Approximate values from a learned model for real and hypothetical materials.

With ML-r2SCAN, we obtain for (Al,Mg)Ox-inserted amorphous SiO2/HfO2 (inserted cations: 75% Al, 25% Mg) (remark: a learned potential made the glass; this method failed a lab check; the HfO2 is largely crystalline) a ΔVt of 0.013 V. Calculations on Rb2Ti2O5 (space group C2/m) with ML-r2SCAN+U yield an incompressibility of 61 GPa. Calculations on BaCa5Ni4Au8 (space group Cmmm) with ML-r2SCAN yield a predicted band gap of 0.00 eV. With ML-r2SCAN with HSE06 band edges, we obtain for a C monovacancy (V_C) in C8H7BrO (space group Cc, #9) (remark: further charges may be stable) an E(0/+1) - E_VBM of 0.12 eV. With ML-r2SCAN, we obtain for TiSb2 on InGaP2(110) an interface energy per unit area of 0.81 J m⁻². Calculations on Ag6TaVO8 (space group P-1, #2) with ML-r2SCAN and r2SCAN+rVV10 yield an ε∞ of 5.87. Calculations on interstitial S in CaBi2S4 (space group Pnma) (in the growth that favours it most) with ML-r2SCAN with HSE06 band edges (remark: further charges may be stable) yield an energy of defect formation with the Fermi level at the gap centre of 1.01 eV. Calculations on the (0001) surface of LaTi3BiPb3S4 (space group R-3m) with ML-r2SCAN+rVV10 yield a workfunction of 4.22 eV.